Surrogate-model predictions

Formula; Case; Method; Remark; Result
wurtzite GaN; nearest-neighbour configuration of a single Al atom replacing Ga and the Ag-on-Ga substitution; ML-estimated HSE06; -; binding energy (positive if they attract) (Ag_Ga(0) + Al_Ga(0) → Ag_Ga–Al_Ga(0)) 0.07 eV
monoclinic HfO2; Br_O-S_O complex; ML-predicted HSE06; -; binding energy associated with Br_O(-1) + S_O(0) → Br_O–S_O(-1) 0.71 eV
bixbyite Sc2O3; interstitial Mn adjacent to the Ta-on-Sc substitution; estimated HSE06; shallow levels aren't counted; depth of the +1/0 level below the CBM 1.02 eV
α-quartz SiO2; interstitial N immediately neighbouring B substituting for Si; ML-predicted HSE06; shallow levels aren't counted; +1/0 level relative to the VBM 2.09 eV